Values estimated by a neural network for known or invented materials

When LaPd5Sn2 (space group Immm, No. 71) is calculated with ML-r2SCAN, the N(EF) is 0.49 per eV per atom.

We ran ML-r2SCAN on Y6W2N (space group P21/c, No. 14) and found that its N(EF) is 0.70 per eV per atom.

We ran ML-r2SCAN on O2Pd13 (space group P-1) and found that its N(EF) is 0.9 per eV per atom.

When Pt6RuNi5 (space group P2/m, No. 10) is calculated with ML-r2SCAN, the N(EF) is 1.0 per eV per atom.

When Cu2ZrAl (space group Fm-3m) is calculated with ML-r2SCAN, the N(EF) is 0.29 per eV per atom.

We ran ML-r2SCAN on AgAu5P (space group P4/mmm, No. 123) and found that its N(EF) is 0.32 per eV per atom.

We ran ML-r2SCAN on Zr5Pa2P2Ru (space group Pnma, No. 62) and found that its N(EF) is 0.9 per eV per atom.

We ran ML-r2SCAN on Y4ZrSi4Ni (space group P-421m, No. 113) and found that its N(EF) is 0.52 per eV per atom.

When La6Mn6Co2Ni3Ge11 (space group Amm2, No. 38) is calculated with ML-r2SCAN, the N(EF) is 0.40 per eV per atom.

When LaMg7Cu5 (space group Imm2, No. 44) is calculated with ML-r2SCAN, the N(EF) is 0.52 per eV per atom.

When Zn9Ga9Ru4PtAu (space group P42/m, No. 84) is calculated with ML-r2SCAN, the N(EF) is 0.24 per eV per atom.

We ran ML-r2SCAN on NbCr9Co4Tc4Ni3Mo3 (space group P21/m, No. 11) and found that its N(EF) is 0.7 per eV per atom.

When WMoTa14 (space group P4/mmm) is calculated with ML-r2SCAN, the N(EF) is 1.1 per eV per atom.

When Cr2WGe6 (space group C222, No. 21) is calculated with ML-r2SCAN, the N(EF) is 0.13 per eV per atom.

When V2PtIn5 (space group Pbam, No. 55) is calculated with ML-r2SCAN, the N(EF) is 0.33 per eV per atom.

When AcTc2 (space group P63/mmc, No. 194) is calculated with ML-r2SCAN, the N(EF) is 0.9 per eV per atom.

When Sr3La6TiNb6Rh4 (space group P-6m2, No. 187) is calculated with ML-r2SCAN, the N(EF) is 0.8 per eV per atom.

When La2ZnLi3As4 (space group P-4m2, No. 115) is calculated with ML-r2SCAN, the N(EF) is 0.19 per eV per atom.

When Ga2Cu5Pd8Pt5 (space group I-4m2, No. 119) is calculated with ML-r2SCAN, the N(EF) is 0.68 per eV per atom.

When AgYSnSe4 (space group Imma, No. 74) is calculated with ML-r2SCAN+rVV10, the N(EF) is 0.018 per eV per atom.

When Ba2Zn11Ni4SnAu5 (space group P3m1, No. 156) is calculated with ML-r2SCAN, the N(EF) is 0.40 per eV per atom.

When ordered TiNiSn0.5Ge1.5 (space group Cm, No. 8) is calculated with ML-r2SCAN, the N(EF) is 0.44 per eV per atom.

When Sr2AlPt3Ge4 (space group P-4m2, No. 115) is calculated with ML-r2SCAN, the N(EF) is 0.38 per eV per atom.

When La8Sn3Co4S (space group P63/mcm) is calculated with ML-r2SCAN+rVV10, the N(EF) is 0.62 per eV per atom.